Surrogate-model predictions

PdCoO2 (0001) [R-3m]/Ni3Sn4 (001) [C2/m] junction; surrogate r2SCAN+rVV10; work of separation 3.93 J m⁻²
Au (111) on ZrO2 (−111) (baddeleyite type); surrogate r2SCAN+rVV10 (remark: this method failed a lab check: a work of adhesion's change between two substrates); work of separation 0.77 J m⁻²
Pm-3m ErMg(111) on Pm-3m VIr3(111); surrogate r2SCAN+rVV10; work of separation 3.87 J m⁻²
Pt2Si (112) [I4/mmm]/CoAl (110) [Pm-3m] junction; surrogate r2SCAN+rVV10; work of separation 4.25 J m⁻²
Pt2Si (101) [I4/mmm]/BaZrO3 (110) [Pm-3m] junction; surrogate r2SCAN+rVV10 (remark: this method failed a lab check: work of separation); work of separation 1.28 J m⁻²
BaSiN2 (010) [Cmce]/Pr2O3 (110) [Ia-3] junction; surrogate r2SCAN+rVV10; work of separation 0.84 J m⁻²
P63/mmc V2AlC(0001) on Fm-3m LuS(100); surrogate r2SCAN+rVV10; work of separation 2.46 J m⁻²
Pt3Ge (101) [I4/mcm]/Dy (0001) [P6_3/mmc] junction; surrogate r2SCAN+rVV10; work of separation 4.1 J m⁻²
PrOI (001) [P4/nmm]/InF3 (11-20) [R-3c] junction; surrogate r2SCAN+rVV10; work of separation 0.42 J m⁻²
LaRu2 (111) [Fd-3m]/Ti6Ge5 (110) [Ibam] junction; surrogate r2SCAN+rVV10; work of separation 3.01 J m⁻²
RhTe (10-11) [P6_3/mmc]/PbTe (111) [Fm-3m] junction; surrogate r2SCAN+rVV10 (remark: this method failed a lab check: work of separation); work of separation 0.44 J m⁻²
NdOBr (001) [P4/nmm]/NaHoS2 (10-14) [R-3m] junction; surrogate r2SCAN+rVV10; work of separation 0.38 J m⁻²
TiSi2 (010) [Fddd]/SmRh (111) [Pm-3m] junction; surrogate r2SCAN+rVV10; work of separation 3.72 J m⁻²
Co2FeAl (100) [Fm-3m]/VP (10-10) [P6_3/mmc] junction; surrogate r2SCAN+rVV10; work of separation 4.01 J m⁻²
LuPd (111) [Pm-3m]/AuSn (10-11) [P6_3/mmc] junction; surrogate r2SCAN+rVV10; work of separation 2.79 J m⁻²
Ni2Si (101) [Pnma]/YNi2 (111) [Fd-3m] junction; surrogate r2SCAN+rVV10; work of separation 3.6 J m⁻²
TaNi3 (001) [Pmmn]/SrO (100) [Fm-3m] junction; surrogate r2SCAN+rVV10 (remark: this method failed a lab check: work of separation); work of separation 1 J m⁻²
P63/m Ti3Se4(11-20) on Pnma Ni2Si(101); surrogate r2SCAN+rVV10; work of separation 1.59 J m⁻²
SnS (100) [Pnma]/VFeSb (110) [F-43m] junction; surrogate r2SCAN+rVV10; work of separation 1.29 J m⁻²
Ni (001) on Ta-terminated ε-Fe2N-type Ta2N (10−11); surrogate r2SCAN+rVV10 (remark: this method has passed no lab check, and failed one on pairs that react); work of separation 5.17 J m⁻²
Pnma FeB(110) on F-43m ZnTe(100); surrogate r2SCAN+rVV10 (remark: this method failed a lab check: work of separation); work of separation 0.98 J m⁻²
Nb3Pt (110) [Pm-3n]/GeO2 (10-11) [P3_121] junction; surrogate r2SCAN+rVV10 (remark: this method failed a lab check: work of separation); work of separation 3.46 J m⁻²
Ti2InN (0001) [P6_3/mmc]/SrAl4O7 (100) [C2/c] junction; surrogate r2SCAN+rVV10 (remark: this method failed a lab check: work of separation); work of separation 1.99 J m⁻²
La (001) on Si-terminated W5Si3-type Mo5Si3 (110); surrogate r2SCAN+rVV10 (remark: this method has passed no lab check, and failed one on pairs that react); work of separation 2.72 J m⁻²
Ti2C (100) [Fd-3m]/SnS2 (0001) [P-3m1] junction; surrogate r2SCAN+rVV10 (remark: this method failed a lab check: work of separation); work of separation 3.35 J m⁻²
P-3m1 Co2AlSi2(0001) on Pnnm OsSb2(010); surrogate r2SCAN+rVV10 (remark: this method failed a lab check: work of separation); work of separation 1.81 J m⁻²
InNbO4 (010) [P2/c]/ZnPtF6 (01-12) [R-3] junction; surrogate r2SCAN+rVV10; work of separation 0.89 J m⁻²
TiS2 (0001) [P-3m1]/K2MgH4 (001) [I4/mmm] junction; surrogate r2SCAN+rVV10; work of separation 0.39 J m⁻²
I4/mcm Mo2B(001) on Pm-3m ScPd3(100); surrogate r2SCAN+rVV10; work of separation 4.6 J m⁻²
CrO2 (110) [P4_2/mnm]/TiC (100) [Fm-3m] junction; surrogate r2SCAN+rVV10; work of separation 3.02 J m⁻²
TaB2 (10-11) [P6/mmm]/Ba2CaWO6 (112) [I4/m] junction; surrogate r2SCAN+rVV10 (remark: this method failed a lab check: work of separation); work of separation 1.66 J m⁻²
PbTe (110) [Fm-3m]/K2Se (111) [Fm-3m] junction; surrogate r2SCAN+rVV10; work of separation 0.36 J m⁻²